Properties predicted by machine learning for real and hypothetical materials (not first-principles results).

At the ML-r2SCAN+rVV10 level, amorphous In2O3 (remark: a learned potential made the glass) shows a mass per unit volume of 6.90 g/cm^3.
According to ML-r2SCAN+rVV10, amorphous (MgO)0.71(ZrO2)0.2(TiO2)0.09 (remark: a learned potential made the glass) has a mass per unit volume of 3.75 g/cm^3.